crystal, functional, remark, separation work [J m-2]
film of La(111) on PbWO4(101), ML-r²SCAN+rVV10, this method failed a lab check, 1.7
CuAu(101) on V-ended SrVO3(001) (cubic perovskite structure), ML-r²SCAN+rVV10, this method failed a lab check, 1.1
film of RuAl(110) on Mo-terminated Mo2B(001), ML-r²SCAN+rVV10, this method failed a lab check, 5.1
film of In(101) on Ta2B(101), ML-r²SCAN+rVV10, this method failed a lab check, 2.9
film of Hf(0001) on Pt2Si(112), ML-r²SCAN+rVV10, this method failed a lab check, 4.3
Al(001) on HfSi2(101) (C49 structure), ML-r²SCAN+rVV10, this method failed a lab check, 2.2
film of AgMg(110) on YF3(001), ML-r²SCAN+rVV10, this method failed a lab check, 0.9
Pt3Sn(111) on Y2SiO5(001) (X2 oxyorthosilicate structure), ML-r²SCAN+rVV10, this method failed a lab check, 1.1
film of In(101) on KCl(001), ML-r²SCAN+rVV10, this method failed a lab check, 0.3
film of CuPd(110) on WO3(−101), ML-r²SCAN+rVV10, this method failed a lab check, 0.6
film of Au(001) on Y2Si2O7(111), ML-r²SCAN+rVV10, this method failed a lab check, 0.7
film of AgMg(110) on TiN(110), ML-r²SCAN+rVV10, this method failed a lab check, 2.3